Estimates for ideal, clean interfaces

Calculations on Pnma PtGe(001) on Fm-3m ScAs(100) with ML-predicted r2SCAN+rVV10 yield a work of interfacial separation of 1.28 J m-2. With ML-predicted r2SCAN+rVV10, we obtain for P63/mmc Re(0001) on F-43m GaAs(100) (remark: this method failed a lab check: work of separation) a work of interfacial separation of 2.87 J m-2. With ML-predicted r2SCAN+rVV10, we obtain for SrSe(100) deposited on ScNiSb(110) a work of interfacial separation of 0.73 J m-2. With ML-predicted r2SCAN+rVV10, we obtain for VTc(100) deposited on NbAs(001) a work of interfacial separation of 4.77 J m-2. Calculations on the Mo(110)/lithium niobate-structured LiTaO₃(112̄0) interface with ML-predicted r2SCAN+rVV10 (remark: this method failed a lab check: a work of adhesion's change between two substrates) yield a work of separation (WoS) of 2.1 J m-2. Calculations on CoSn₂(110) deposited on TaAs₂(201̄) with ML-predicted r2SCAN+rVV10 yield a work of interfacial separation of 1.5 J m-2. With ML-predicted r2SCAN+rVV10, we obtain for HfB₁₂(111) deposited on Ti₃AlC₂(0001) a work of interfacial separation of 8.19 J m-2. With ML-predicted r2SCAN+rVV10, we obtain for ZrNi₃(101̄0) deposited on Ni₂In₃(0001) a work of interfacial separation of 2.84 J m-2. With ML-predicted r2SCAN+rVV10, we obtain for Fd-3m PrMg2(111) on I4/mmm Ca4P2O(001) (remark: this method failed a lab check: work of separation) a work of interfacial separation of 1.07 J m-2. Calculations on K(111) deposited on SiTe₂(0001) with ML-predicted r2SCAN+rVV10 yield a work of interfacial separation of 1.01 J m-2. With ML-predicted r2SCAN+rVV10, we obtain for ZrSi(010) deposited on Ba₂MgWO₆(100) (remark: this method failed a lab check: work of separation) a work of interfacial separation of 1.2 J m-2. Calculations on Zn(0001) deposited on V₆Si₅(110) with ML-predicted r2SCAN+rVV10 yield a work of interfacial separation of 2.5 J m-2.